compound  space group  system  theory  remark  result
melt-quenched amorphous Al–Si–Ti–O (23.9 at.% Al, 8.6 at.% Si, 4.9 at.% Ti and 62.7 at.% O)  -  -  ML-DFT-r2SCAN  a learned potential made the glass  static dielectric constant ε$_{0}$ 9
hexagonal Y$_{2}$TlIO$_{8}$  P6$_{3}$/m, no. 176  -  ML-DFT-r2SCAN  -  average electron effective mass 0.5 m₀
melt-quenched amorphous Si–Y–Mg–O (18.3 at.% Si, 13.8 at.% Y, 5.2 at.% Mg and 62.6 at.% O)  -  -  ML-DFT-r2SCAN  a learned potential made the glass  estimated band gap including tail states 4.6 eV
hexagonal RaSe$_{2}$  P6$_{3}$/mmc, no. 194  -  ML-HSE06+D3  -  estimated VBM–CBM gap 1.9 eV
orthorhombic Sc$_{2}$NaF$_{7}$  Cmmm, no. 65  -  ML-DFT-HSE06  -  ε$_{inf}$ 2.1
Hf2ScCo4Si4  Immm  -  ML-DFT-r2SCAN  -  estimated VBM–CBM gap 0.0 eV
crystalline ZnWN$_{2}$ in contact with ZrO$_{2}$, interfacial oxygen 2 nm⁻²  -  -  ML-DFT-r2SCAN  a learned potential made the glass; this method failed a lab check  effective workfunction Φ$_{eff}$ 4.2 eV
Re(0001) on a Ti$_{2}$N(110) substrate  -  -  ML-r2SCAN+rVV10  this method failed a lab check  reversible work per unit area to separate the interface into two free surfaces 3.9 J/m2
largely disordered AlY in contact with ZrO$_{2}$, interfacial oxygen 7 nm⁻²  -  -  ML-DFT-r2SCAN  a learned potential made the glass  ideal work of separation with unrelaxed surfaces 3.7 J/m2
orthorhombic Sn$_{2}$Cu$_{2}$Ga$_{3}$Al$_{3}$  Immm, no. 71  -  ML-r2SCAN+U+rVV10  -  ΔE$_{f}$ 0.0 eV/atom
P4/nmm AcOCl(001) on F-43m GaAs(110)  -  -  ML-r2SCAN+rVV10 with HSE06 band edges  -  valence band step from GaAs to AcOCl -2.7 eV
triclinic CeNaP$_{2}$S$_{6}$  P$\bar{1}$, no. 2  -  ML-r2SCAN+rVV10  -  average electron effective mass 30 m₀
In0.125Ga0.875As/In0.5Al0.5P on AlP0.875Sb0.125(110)  -  -  ML-HSE06 + spin-orbit coupling  this method failed a lab check  valence band step from In$_{0.5}$Al$_{0.5}$P to In$_{0.125}$Ga$_{0.875}$As 0.9 eV
rhombohedral Mg$_{2}$BrI$_{3}$  R$\bar{3}$m, no. 166  magnesium self-interstitial  ML-DFT-HSE06  further charges may be stable  (1+/0) level relative to the valence band maximum 3.7 eV
monoclinic HfCrKS$_{4}$  P2/m, no. 10  oxygen at an interstitial site  ML-DFT-HSE06  further charges may be stable  (1+/0) level relative to the valence band maximum 0.2 eV
melt-quenched amorphous Si–Al–Zr–O (21.5 at.% Si, 7.6 at.% Al, 5.5 at.% Zr and 65.4 at.% O)  -  -  ML-DFT-r2SCAN  a learned potential made the glass  static dielectric constant ε$_{0}$ 6.1
Mg in W at 600 K  -  -  ML-DFT-r2SCAN  -  ΔG$_{seg}$ at grain boundaries -0.8 eV
orthorhombic CaTc$_{2}$Gd$_{2}$ (101)  Immm, no. 71  -  ML-DFT-r2SCAN  -  *CH$_{3}$ adsorption energy ΔE from r2SCAN -0.1 eV
triclinic Al$_{8}$Sm$_{4}$C$_{7}$N  P1, no. 1  -  ML-DFT-r2SCAN  -  bare plasma frequency ω$_{pl}$ 2.7 eV
rhombohedral Nb$_{2}$WC$_{2}$  R$\bar{3}$m, no. 166  -  ML-r2SCAN, quasi-harmonic to first order  -  r²SCAN orientation-averaged coefficient of linear thermal expansion at room temperature 5 ×10⁻⁶ K⁻¹
AlAs$_{1-x}$P$_{x}$ (x = 0.625)/Al$_{x}$Ga$_{1-x}$As (x = 0.1875), coherently strained to (001)-oriented GaP  -  -  ML-HSE06 + spin-orbit coupling  this method failed a lab check  valence band step from Al$_{0.1875}$Ga$_{0.8125}$As to AlAs$_{0.375}$P$_{0.625}$ -0.9 eV
LiBaSb  P63/mmc  -  ML-DFT-r2SCAN  -  estimated VBM–CBM gap 1.1 eV
monoclinic C$_{10}$H$_{8}$N$_{2}$O$_{4}$  Pc, no. 7  molybdenum substituting for hydrogen  ML-DFT-HSE06  further charges may be stable  (1+/0) level relative to the valence band maximum 1.8 eV
amorphous Si71Li15B14 oxide  -  -  ML-r2SCAN with HSE06's shift  a learned potential made the glass; this method failed a lab check  estimated Tauc optical gap 7.5 eV